Estimates from a network trained on simulations for materials that may not exist (not calculations):

We ran ML-DD-r²SCANH on ordered Cs<sub>0.125</sub>Na<sub>0.375</sub>Rb<sub>0.5</sub>O (P-3m1, No. 164) and found that its excess of the least direct gap over the band gap by DD-r2SCANH is 0.025 eV.
We ran ML-DD-r²SCANH with spin-orbit coupling on C<sub>12</sub>H<sub>18</sub>O<sub>2</sub>S (P-1, No. 2) and found that its excess of the least direct gap over the band gap by DD-r2SCANH is 0.047 eV.
When niobium pentoxide (I-4, No. 82) is calculated with ML-DD-r²SCANH with spin-orbit coupling, the excess of the least direct gap over the band gap by DD-r2SCANH is 0.235 eV.
When ordered K<sub>0.25</sub>Na<sub>0.75</sub>AgO<sub>2</sub> (P-3m1, No. 164) is calculated with ML-DD-r²SCANH, the excess of the least direct gap over the band gap by DD-r2SCANH is 0.072 eV.
We ran ML-DD-r²SCANH with spin-orbit coupling on NiAu<sub>4</sub>S<sub>3</sub> (P2, No. 3) and found that its excess of the least direct gap over the band gap by DD-r2SCANH is 0.114 eV.
We ran ML-DD-r²SCANH with spin-orbit coupling on SbS<sub>2</sub> (C2/m, No. 12) and found that its excess of the least direct gap over the band gap by DD-r2SCANH is 0.113 eV.
When Rb<sub>3</sub>P<sub>11</sub> (Pbcn, No. 60) is calculated with ML-DD-r²SCANH with spin-orbit coupling, the excess of the least direct gap over the band gap by DD-r2SCANH is 0.033 eV.
We ran ML-DD-r²SCANH with spin-orbit coupling on Rb(HF)(H₂PO₄) (Pna2₁) and found that its excess of the least direct gap over the band gap by DD-r2SCANH is 0.018 eV.